Machine-learning estimates, not calculations

Compound & Theory & Remark & Interfacial work of separation [J/m^2] \\
\hline
P63/mmc Mg(0001) on Pmc21 AlInN2(010) [wurtzite (10-10)] & ML-predicted r²SCAN+rVV10 & this method failed a lab check: work of separation & 2.21 \\
rhombohedral NaYS2(0001) grown on trigonal CaMg2Bi2(0001) & ML-predicted r²SCAN+rVV10 & - & 0.52 \\
orthorhombic YGe(111) grown on orthorhombic GeS(100) & ML-predicted r²SCAN+rVV10 & this method failed a lab check: work of separation & 0.9 \\
cubic Na(111) grown on hexagonal Mn5Ge3(10-10) & ML-predicted r²SCAN+rVV10 & - & 1.19 \\